Estimates, from a fitted model

# ML-estimated band gap [eV]; ML-estimated shear modulus [GPa]; ML-estimated Debye temperature Θ_D [K]; ML-estimated volume per atom [Å^3]; ML-estimated thermal expansion coefficient [10⁻⁶/K]
Cs2NaBi0.63In0.37Br6 2.7 8.4 135 37 35.0
Na4Ca2Y2Si4O15 6.2 45.4 523 13.2 9.7
Cs4SiS4 3.6 6.9 140 35 29.1
CsIn0.29W1.71O6 3.5 32.2 268 16.0 13.1
W2N6Co6O 0.63 106 455 9.6 9.6
Na1.42Ag0.58MoO4 3.4 20.0 296 14.0 22.2
NaLu2MgBi3Se9 0.9 22.2 192 26 14.6
Ca18AlAsSe15S7 2.8 28.8 301 25 14.8
hexagonal antimony pentafluoride (SbF5) (space group P6_3/mmc) 6.4 13.4 222 15.2 26.5
BiI0.2Br0.8 0.24 7.5 108 35 27.4
Sn0.04TePb0.96 0.26 23.4 171 33 20.4
cesium gallium iodide CsGaI3 2.3 5.4 102 44 33.2
YCuSe0.96S0.04O 2.6 39.0 298 16.4 13.9
Zn0.04TeCd0.96 1.5 14.5 162 33 5.3
titanium thallium molybdenum oxide Ti3Tl2MoO9 2.2 35.9 317 14.4 8.0
Rb1.92K0.08Ag2GeS4 2.8 12.1 189 26 23.6
Fe(OCS)2 2.8 14.4 281 16.5 14.2
dysprosium yttrium vanadium oxide Dy0.1Y0.9VO4 3.7 52 464 13.4 4.7
YbSmGe2Se7 1.4 18.7 200 26 9.9
Mn0.18Pd0.82Sb2Se4 0.65 12.5 158 25 15.5
FeSb2S 0.33 51 294 20 13.1
Ca0.65Cd0.35O 4.1 66 490 13.5 12.8
orthorhombic Ba2SiSe4 (space group Pnma) 3.0 15.9 185 30 17.0
Ge3Sb2Se6 0.8 22.2 213 25 16.2
gadolinium nickel antimonide GdNiSb 0.24 52 299 21 12.7
TePbSe2O8 3.6 20.6 241 14.9 17.6
aluminum indium copper sulfide Al0.19In0.81CuS2 1.7 27.4 286 21 8.6
CsSn0.15Ge0.85Br3 2.4 7.8 141 36 29.7
NaInTe0.89Se1.11 2.0 12.0 166 28 21.0
Cd0.75In2.1Ag0.198Cu0.002Te4 0.9 13.8 161 34 9.6
potassium niobium bismuth sulfide K2Nb2BiS7 1.4 16.6 221 25 20.1
cubic GaSb0.9Bi0.1 (space group F-43m) 0.44 31.5 257 29 6.5